# Surrogate-model predictions for possibly hypothetical materials (not simulated directly)

Gd8VN7O32 [P-1]; ML-G0W0 with spin-orbit coupling; predicted energy gap: 5.9 eV
Li2Sb2TeSeO12 [P1]; ML-HSE06; predicted energy gap: 3.0 eV
CdMgSr6O8 [F222]; ML-G0W0 with spin-orbit coupling; predicted energy gap: 4.7 eV
ZnNa31O8SCl15 [Cm]; ML-HSE06; predicted energy gap: 3.4 eV
Ti3Hf7CaBaO22 [P1]; ML-HSE06; predicted energy gap: 4.8 eV
Ir3PbO8 [P4/nbm]; ML-HSE06; predicted energy gap: 0.0 eV
Ca6Mg4BiRh3 [Immm]; ML-HSE06; predicted energy gap: 0.0 eV
V5Cr3O4F12 [C2/c]; ML-HSE06; predicted energy gap: 1.1 eV
Ge4SbTe4 [P3m1]; ML-HSE06; predicted energy gap: 0.0 eV
CsTeF3 [R-3]; ML-HSE06; predicted energy gap: 3.4 eV
Cs24Er7YF48 [P-1]; ML-HSE06 (remark: 4f levels left out); predicted energy gap: 7.2 eV
SnHfGaNi6O4N5 [Cc]; ML-HSE06; predicted energy gap: 1.9 eV
Ga18InLa5Ca6O6S36 [P1]; ML-HSEsol; predicted energy gap: 3.3 eV
Rb2Na2ZnAs2 [R-3m]; ML-HSE06; predicted energy gap: 1.3 eV
ZrTi2O6 [C2/m]; ML-DD-r2SCANH with spin-orbit coupling; predicted energy gap: 5.1 eV
Ti6PdPb18Ge2O36 [Fmmm]; ML-HSE06; predicted energy gap: 2.2 eV